Values estimated by a neural network (not first-principles results)

With ML-r²SCAN, we obtain for amorphous Sb76Sr24 oxide (remark: a learned potential made the glass) an estimated bandgap with tail states of 2.69 eV.
With ML-r2SCAN+D3, we obtain for amorphous Sb9Si19Te54Se18 (remark: a learned potential made the glass) an estimated E_gap (excl. tail states) of 1.31 eV.
With ML-r2SCAN+D3, we obtain for glassy Ge₃₄Sb₂₁Se₁₃Te₃₂ (remark: a learned potential made the glass) an estimated E_gap (excl. tail states) of 1.00 eV.
Calculations on glassy Ga₅₄Se₄₆ with ML-r2SCAN+D3 (remark: a learned potential made the glass) yield an estimated E_gap (excl. tail states) of 1.88 eV.
Calculations on glassy Ge₃₂Sb₇Te₆₁ with ML-HSE (remark: a learned potential made the glass) yield an estimated E_gap (excl. tail states) of 1.19 eV.
With ML-r²SCAN, we obtain for glassy Si₀.₇₈Y₀.₂₂O₁.₁₅N₀.₄₉₃ (remark: a learned potential made the glass) an estimated bandgap with tail states of 3.66 eV.
With ML-r2SCAN+D3, we obtain for glassy Ge₁₈S₅₄Se₂₈ (remark: a learned potential made the glass) an estimated E_gap (excl. tail states) of 2.15 eV.
Calculations on glassy Ga₃₅Te₆₅ with ML-HSE (remark: a learned potential made the glass) yield an estimated E_gap (excl. tail states) of 1.57 eV.